However they are worded, all statements below give machine-learned estimates of the named method's results, not calculations or measurements. Some random noise has been added.

For interstitial Au next to interstitial Li in diamond cubic Si (Fd-3m), the binding energy (positive if they attract) (between neutral defects) at the ML-hybrid DFT (HSE06) level of theory is 0.6 eV.
As for a layer of Pd(111) on a substrate of β-silicon nitride-structured Si₃N₄(10-10) with 1.2e15 fluorine atoms per square centimetre sandwiched between them (remark: not checked against measurements), the relaxed film-substrate work of separation with ML-DFT (r2SCAN) comes out at 0.6 J/m2.
Within ML-DFT (r2SCAN), the segregation energy per atom (most stable interface position minus a position inside the semiconductor) for interstitial sodium at the buried interface of Nb₃Ga-covered Ge(110) (remark: an idealized interface) comes to about -0.3 eV.
Going by ML-DFT (r2SCAN), the segregation energy (minimum dopant energy over interface sites minus its energy within the semiconductor) for one carbon atom in place of a host Si atom at the In₀.₈Nb₀.₂O₁.₇/Si(001) interface (remark: an idealized interface; a learned potential made the glass) should be -0.8 eV.
Within the ML-DFT (r2SCAN) approximation, the segregation energy (negative when the best interface site is more stable than a site inside the semiconductor) for interstitial sodium in the interfacial region of Ca/Si(001) (remark: an idealized interface) takes the value about -1.07 eV.
Our ML-DFT (r2SCAN) estimate of the best-site segregation energy (interface minus semiconductor interior) for gallium at a site normally held by Si at the boundary between Si(111) and a film of PdCu₃ (remark: an idealized interface) is -0.7 eV.
In ML-DFT (r2SCAN), the segregation energy (best interface site versus semiconductor bulk, negative values favour pile-up) associated with BaGe on Si(001) with niobium at an interstitial site at the interface (remark: an idealized interface) is about -0.5 eV.
For Ba on SiGe(110) with the tellurium-on-Si substitution at the interface (remark: an idealized interface), the ML-DFT (r2SCAN) bulk-to-interface transfer energy (dopant energy at the best interface site minus that in the semiconductor) is about -3.11 eV.
Turning to a single arsenic atom replacing Si where Ni₂Si meets SiGe(110) (remark: an idealized interface), the ML-DFT (r2SCAN) best-site segregation energy (interface minus semiconductor interior) amounts to -1.0 eV.
For a silver atom occupying a zirconium lattice site adjacent to a silver atom occupying a zirconium lattice site in monoclinic ZrO2, the complex binding energy (isolated defects minus complex) for neutral pair from neutral constituents at the ML-hybrid DFT (HSE06) level of theory is 0.3 eV.
In the case of an interface holding nitrogen at a dose of 1.2e15 cm^-2 between RuAl(110) and YB₂(10-11) (remark: this method has passed no lab check, and failed one on pairs that react), the work of adhesion (energy per area to part the interface into relaxed surfaces, leaving the impurity where the energy is lower) from ML-r²SCAN+rVV10 is 2.3 J/m2.
The short answer is that the ML-DFT (r2SCAN) interfacial dopant segregation energy for substitutional phosphorus placed at the PtGa₂-on-SiGe(110) interface (remark: an idealized interface) is -0.74 eV.
Going by ML-DFT (r2SCAN), the interface segregation energy (referenced to the dopant inside the semiconductor, negative if the best interface site attracts it) for arsenic on a host lattice site at the interface of Si(110) with an overlayer of CaGe (CrB type) (remark: an idealized interface) should be -1.2 eV.
For the As–Ta complex (As_{Si}–Ta_{i}) in zinc-blende SiGe (an ordered alloy), the binding energy (positive if they attract) (between neutral defects) expected from ML-hybrid DFT (HSE06) is 0.4 eV.
According to ML-hybrid DFT (HSE06), the binding energy (positive if they attract) (between neutral defects) for a defect pair of a substitutional vanadium impurity at the Al site and a substitutional P impurity at the Al site in θ-aluminium oxide equals about 1.1 eV.
